Task: estimate the ML-r2SCAN+rVV10 result for Pt$_5$Se$_4$(001) grown on Ru(10-11) (remark: this method failed a lab check).
Answer: interface separation energy 2.8 J/m2

Task: estimate the ML-r2SCAN+rVV10 result for P21/c LaTaO4(001) on P63/mmc BaNiO3(10-10) (remark: this method failed a lab check).
Answer: interface separation energy 1.0 J/m2

Task: estimate the ML-r2SCAN+rVV10 result for Li(110) grown on BiGaO$_3$(001) (remark: this method failed a lab check).
Answer: interface separation energy 2.1 J/m2

Q: What does ML-r2SCAN+rVV10 give for Fm-3m PtSn2(110) on P63mc AlN(11-20), fit 4 (remark: this method failed a lab check)?
A: The interface separation energy is 1.1 J/m2.

Task: estimate the ML-r2SCAN+rVV10 result for PaIr$_3$(110) grown on TiRe(100) (remark: this method failed a lab check).
Answer: interface separation energy 6.1 J/m2

Task: estimate the ML-r2SCAN+rVV10 result for Pnma Sr2Si(001) on R-3c Al2O3(01-12) (remark: this method failed a lab check).
Answer: interface separation energy 1.0 J/m2

Task: estimate the ML-r2SCAN+rVV10 result for Cu$_2$CdSnTe$_4$(101) grown on Sb$_2$Te$_2$S(0001) (R-3m) (remark: this method failed a lab check).
Answer: interface separation energy 0.3 J/m2

Q: What does ML-r2SCAN+rVV10 give for TaB$_2$(10-12) grown on SnO$_2$(100) (remark: this method failed a lab check)?
A: The interface separation energy is 3.2 J/m2.

Q: What does ML-r2SCAN+rVV10 give for Pd$_3$Te$_2$(010) grown on Ge$_2$Sb$_2$Te$_5$(0001) (remark: this method failed a lab check)?
A: The interface separation energy is 0.8 J/m2.

Task: estimate the ML-r2SCAN+rVV10 result for Rb$_2$O(100) grown on Cu$_2$ZnSnS$_4$(100) (remark: this method failed a lab check).
Answer: interface separation energy 0.7 J/m2

Task: estimate the ML-r2SCAN+rVV10 result for Cmc21 SrBi2Ta2O9(100) on P42/mnm SnO2(110) (remark: this method failed a lab check).
Answer: interface separation energy 1.7 J/m2

Task: estimate the ML-r2SCAN+rVV10 result for MgMoN$_2$(10-12) grown on Si$_2$CN$_4$(100) (remark: this method failed a lab check).
Answer: interface separation energy 1.8 J/m2

Q: What does ML-r2SCAN+rVV10 give for F-43m NbRuSb(110) on Ia-3 Gd2O3(110) (remark: this method failed a lab check)?
A: The interface separation energy is 1.5 J/m2.

Task: estimate the ML-r2SCAN+rVV10 result for ThN(100) grown on Al$_5$C$_3$N(0001) (remark: this method failed a lab check).
Answer: interface separation energy 1.2 J/m2

Q: What does ML-r2SCAN+rVV10 give for PdSe(110) grown on ZnO(11-20) (remark: this method failed a lab check)?
A: The interface separation energy is 0.6 J/m2.

Q: What does ML-r2SCAN+rVV10 give for Mo$_2$N(001) grown on Cs$_2$SnCl$_6$(100) (remark: this method failed a lab check)?
A: The interface separation energy is 0.4 J/m2.